- AgNi₄Ga₃Al₃Hf₂ (space group Cmcm, orthorhombic): ML-r2SCAN B0 143 GPa
- ZrB2 on BAs(110): ML-r²SCAN with HSE06 band edges (remark: this method failed a lab check) φBn 1.38 eV
- Ga₂CuAsTe₂ (space group I4̄m2, tetragonal): ML-r²SCAN+rVV10 αV/3 at 300 K 8.0 ppm/°C
- amorphous Cu64Ta36 oxide: ML-r²SCAN+rVV10 (remark: a learned potential made the glass) energy of formation -2.11 eV/atom
- Ca2Sc2GeI2O6 (space group P21/c), temperature: 300: ML-r2SCAN Tr(κL)/3 of the isotopically pure material at 300 K (BTE, r2SCAN functional) 1.78 W/m·K
- Al₇Ag₂Y₂Sr (space group R3̄m, rhombohedral): ML-r2SCAN shear modulus of elasticity 57 GPa
- Pd3W on amorphous Al2O3: ML-r2SCAN (remark: a learned potential made the glass; this method failed a lab check) WF_eff 4.67 eV
- bilayer V2PdS6: ML-r²SCAN+rVV10 (remark: this method failed a lab check) work of separation 0.368 J m⁻²